Estimated by a model fitted to DFT

## rhombohedral NiS (02-21) on top of orthorhombic GeSe (100)
surrogate r2SCAN+rVV10 results
remark: this method failed a lab check: work of separation
work of separation per unit area: 0.54 J m⁻²

## orthorhombic Sr2Ge (001) on top of tetragonal Sr4P2O (110)
surrogate r2SCAN+rVV10 results
work of separation per unit area: 0.69 J m⁻²

## cubic PrB6 (111) on top of rhombohedral Sb2Te3 (0001)
surrogate r2SCAN+rVV10 results
remark: this method failed a lab check: work of separation
work of separation per unit area: 0.41 J m⁻²

## P4/mmm FePd(001) on P21212 Pd7Se4(010)
surrogate r2SCAN+rVV10 results
work of separation per unit area: 3.19 J m⁻²

## P63/mmc Ti2AlN(0001) on R-3m B6P(01-12)
surrogate r2SCAN+rVV10 results
remark: this method failed a lab check: work of separation
work of separation per unit area: 5.24 J m⁻²

## tetragonal TaMoN (001) on top of hexagonal LaSeF (10-12)
surrogate r2SCAN+rVV10 results
remark: this method failed a lab check: work of separation
work of separation per unit area: 1.01 J m⁻²

## trigonal NiTe2 (0001) on top of hexagonal Ti5Si3 (10-10)
surrogate r2SCAN+rVV10 results
work of separation per unit area: 2.46 J m⁻²

## hexagonal Co (10-11) on top of monoclinic Ta2Se3 (10-1)
surrogate r2SCAN+rVV10 results
work of separation per unit area: 1.55 J m⁻²

## F-43m CuI(110) on Pnma Ca2Ge(100)
surrogate r2SCAN+rVV10 results
work of separation per unit area: 0.76 J m⁻²

## trigonal B2O3 (01-11) on top of cubic RuSi (110)
surrogate r2SCAN+rVV10 results
work of separation per unit area: 0.31 J m⁻²

## fcc Pb (110) on top of cubic BaF2 (110)
surrogate r2SCAN+rVV10 results
remark: this method failed a lab check: work of separation
work of separation per unit area: 0.28 J m⁻²

## HfO2 (010) [Pbca] on top of tetragonal NiSi3P4 (102)
surrogate r2SCAN+rVV10 results
work of separation per unit area: 1.73 J m⁻²

## Fm-3m CdO(100) on Fm-3m MgO(100)
surrogate r2SCAN+rVV10 results
work of separation per unit area: 0.79 J m⁻²

## orthorhombic Fe3C (010) on top of trigonal SrSb2O6 (10-11)
surrogate r2SCAN+rVV10 results
remark: this method failed a lab check: work of separation
work of separation per unit area: 2.41 J m⁻²

## Pm-3m HoRh(110) on Pnnm PtGe2(110)
surrogate r2SCAN+rVV10 results
work of separation per unit area: 2.74 J m⁻²

## cubic Na2Se (110) on top of cubic MgTe2 (110)
surrogate r2SCAN+rVV10 results
work of separation per unit area: 0.89 J m⁻²

## fcc Al (111) on top of orthorhombic Cu3Ge (100)
surrogate r2SCAN+rVV10 results
work of separation per unit area: 2.28 J m⁻²

## orthorhombic PtGe (011) on top of cubic MgS (100)
surrogate r2SCAN+rVV10 results
remark: this method failed a lab check: work of separation
work of separation per unit area: 0.47 J m⁻²

## cubic LaPd3 (100) on top of orthorhombic ZnSb (010)
surrogate r2SCAN+rVV10 results
remark: this method failed a lab check: work of separation
work of separation per unit area: 2.17 J m⁻²

## trigonal Ag2F (10-10) on top of delafossite PtCoO2 (0001)
surrogate r2SCAN+rVV10 results
work of separation per unit area: 2.86 J m⁻²

## cubic RuAl (100) on top of cubic LaAlO3 (110)
surrogate r2SCAN+rVV10 results
remark: this method failed a lab check: work of separation
work of separation per unit area: 1.9 J m⁻²

## hexagonal Ru (0001) on top of orthorhombic RuB2 (100)
surrogate r2SCAN+rVV10 results
work of separation per unit area: 4.54 J m⁻²

## cubic RuSi (110) on top of cubic LaAlO3 (110)
surrogate r2SCAN+rVV10 results
work of separation per unit area: 1.53 J m⁻²

## interface between Cr (110) and HfSiO4 (101)
surrogate r2SCAN+rVV10 results
remark: this method failed a lab check: a work of adhesion's change between two substrates
interface separation energy: 1.63 J m⁻²